Machine-learning estimates for known or invented materials (not calculations).

We ran ML-r2SCAN on amorphous Si21.9B5.7Zn4.7Hf3.6O64.2 (remark: a learned potential made the glass) and found that its static dielectric constant is 5.41.

When amorphous Ta17.5Sn9Ga4.7O68.8 is calculated with ML-r2SCAN (remark: a learned potential made the glass), the static dielectric constant is 15.5.